Values estimated by a neural network for real and hypothetical materials (not simulated directly)

Q: What does ML-r2SCAN give for ZnGa$_2$AlS (Imm2, no. 44)?
A: The interband ε2 (0.5 eV) is 25.3.

Q: What does ML-r2SCAN give for La$_2$InSi$_4$Ni$_2$Sn$_3$Ir$_2$ (P3m1, no. 156)?
A: The interband ε2 (0.5 eV) is 42.3.

Q: What does ML-r2SCAN give for CaAu2Ga5 (Immm)?
A: The interband ε2 (0.5 eV) is 57.

Q: What does ML-r2SCAN give for SrPtSi2 (R-3m)?
A: The interband ε2 (0.5 eV) is 15.6.

Q: What does ML-r2SCAN give for TaZnGe (P$\bar{6}$m2, no. 187)?
A: The interband ε2 (0.5 eV) is 18.1.

Task: estimate the ML-r2SCAN result for Mg$_5$In$_4$Sb (P4/mmm, no. 123).
Answer: interband ε2 (0.5 eV) 97

Q: What does ML-r2SCAN give for Mg$_2$Ta$_3$In$_5$Te$_{15}$P$_2$Rh$_3$ (C2/m, no. 12)?
A: The interband ε2 (0.5 eV) is 11.3.

Task: estimate the ML-r2SCAN result for Sr$_6$RhPd$_2$ (P$\bar{3}$1m, no. 162).
Answer: interband ε2 (0.5 eV) 39.1

Q: What does ML-r2SCAN+rVV10 give for Ag$_{12}$SbTe$_2$S$_4$ (P312, no. 149)?
A: The interband ε2 (0.5 eV) is 5.5.

Task: estimate the ML-r2SCAN result for SrMgZnAl$_2$ (Imm2, no. 44).
Answer: interband ε2 (0.5 eV) 26.8

Q: What does ML-r2SCAN give for ZrAuZn (P6$_3$/mmc, no. 194)?
A: The interband ε2 (0.5 eV) is 35.5.

Task: estimate the ML-r2SCAN+rVV10 result for AuBiAs (P213).
Answer: interband ε2 (0.5 eV) 65

Task: estimate the ML-r2SCAN result for Sc$_8$As$_3$Pd (P4/m, no. 83).
Answer: interband ε2 (0.5 eV) 48

Q: What does ML-r2SCAN give for IrAu2 (Pnma)?
A: The interband ε2 (0.5 eV) is 93.

Task: estimate the ML-r2SCAN result for Ti$_5$C$_4$P$_4$ (I4/m, no. 87).
Answer: interband ε2 (0.5 eV) 41.4

Q: What does ML-r2SCAN give for ThNb$_2$Fe$_2$RhS$_2$ (P4/mmm, no. 123)?
A: The interband ε2 (0.5 eV) is 52.

Q: What does ML-r2SCAN give for Zn$_3$Ga$_4$CuAu$_{12}$ (P$\bar{4}$2m, no. 111)?
A: The interband ε2 (0.5 eV) is 130.

Task: estimate the ML-r2SCAN result for Gd3Au2In9 (Immm).
Answer: interband ε2 (0.5 eV) 69

Q: What does ML-r2SCAN+U give for BaRaNiPt$_4$ (I4mm, no. 107)?
A: The interband ε2 (0.5 eV) is 28.6.

Q: What does ML-r2SCAN give for SrLa$_3$Mg$_6$Ru (Cmmm, no. 65)?
A: The interband ε2 (0.5 eV) is 79.

Task: estimate the ML-r2SCAN result for Sr$_4$In$_8$Si$_7$Pd$_8$Au (P$\bar{4}$m2, no. 115).
Answer: interband ε2 (0.5 eV) 69

Q: What does ML-r2SCAN give for TaSb$_2$As (Pmm2, no. 25)?
A: The interband ε2 (0.5 eV) is 27.9.

Task: estimate the ML-r2SCAN result for SmRuSi (P4/nmm, no. 129).
Answer: interband ε2 (0.5 eV) 31.4

Q: What does ML-r2SCAN give for La$_3$Pd$_2$Cu$_3$ (Cmmm, no. 65)?
A: The interband ε2 (0.5 eV) is 72.